Learned estimates of DFT results (not first-principles results):

Task: estimate the ML-hybrid DFT (HSE06) result for the (101) surface plane of SrLa$_{3}$HfTaO$_{10}$ [C2, No. 5] (from the bulk band edges).
Answer: E$_{vac}$ − E$_{CBM}$ 1.24 eV

Q: What does ML-r2SCAN+rVV10 give for the (10-1) surface plane of ZrSe$_{3}$ [P2$_{1}$/m, No. 11] (from the bulk band edges)?
A: The E$_{vac}$ − E$_{CBM}$ is 4.70 eV.

Q: What does ML-hybrid DFT (HSE06) give for the (001) surface plane of Tl$_{5}$Te$_{2}$S$_{3}$I$_{5}$ [P2$_{1}$2$_{1}$2$_{1}$, No. 19] (from the bulk band edges)?
A: The E$_{vac}$ − E$_{CBM}$ is 3.69 eV.

Task: estimate the ML-r2SCAN+rVV10 result for the (100) surface of Sc5Cd5Cu3Sb2S15 [P4bm] (from the bulk band edges).
Answer: E$_{vac}$ − E$_{CBM}$ 4.04 eV

Q: What does ML-r2SCAN+rVV10 give for the (0001) surface plane of KYSe$_{2}$ [R-3m, No. 166] (from the bulk band edges)?
A: The E$_{vac}$ − E$_{CBM}$ is -0.18 eV.

Q: What does ML-DFT (r2SCAN) give for the (011) surface of CaCu2Si2O7 [Pnma] (from the bulk band edges)?
A: The E$_{vac}$ − E$_{CBM}$ is 4.26 eV.

Task: estimate the ML-hybrid DFT (HSE06) result for the (010) surface plane of Li$_{3}$YBi$_{2}$Se$_{6}$ [C2/m, No. 12] (from the bulk band edges).
Answer: E$_{vac}$ − E$_{CBM}$ 3.47 eV

Task: estimate the ML-hybrid DFT (HSE06) result for the (001) surface of TiNbSbO6 [P1] (from the bulk band edges).
Answer: E$_{vac}$ − E$_{CBM}$ 3.39 eV